crystal & space group & method & hole effective mass m_h* [m_e] \\
\hline
Y6AsPSe12 & Pnma & ML-r²SCAN+rVV10 & 1.3 \\
monoclinic V3La2NaK2O12 & #15 & ML-DFT-r2SCAN & 9 \\
monoclinic CrAgP2S6 & #13 & ML-r²SCAN+rVV10 & 2.2 \\
Ra2YAlS5 & Cmc21 & ML-r²SCAN+rVV10 & 1.6 \\